Machine-learning estimates for possibly hypothetical materials

ML-r²SCAN with spin–orbit coupling run on C6H8ClN (space group Pnma) finished: valence-band spin splitting Δv = 0.00 meV
ML-r²SCAN with spin–orbit coupling run on tetragonal CsMgH2F (space group No. 123) finished: valence-band spin splitting Δv = 0.00 meV
ML-r²SCAN with spin–orbit coupling run on triclinic C11H9N5O (space group No. 2) finished: valence-band spin splitting Δv = 0.00 meV
ML-r²SCAN with spin–orbit coupling run on monoclinic CsAl3SiCO9 (space group No. 11) finished: valence-band spin splitting Δv = 0.00 meV
ML-r²SCAN with spin–orbit coupling run on triclinic C12H8BrNO5Te (space group No. 2) finished: valence-band spin splitting Δv = 0.00 meV
ML-r²SCAN with spin–orbit coupling run on monoclinic HgCdBr3 (space group No. 12) finished: valence-band spin splitting Δv = 0.00 meV
ML-r²SCAN with spin–orbit coupling run on triclinic C20H22Cl2N2S2 (space group No. 2) finished: valence-band spin splitting Δv = 0.00 meV
ML-r²SCAN with spin–orbit coupling run on monoclinic Mg2CdTe2Se (space group No. 6) finished: valence-band spin splitting Δv = 0.01 meV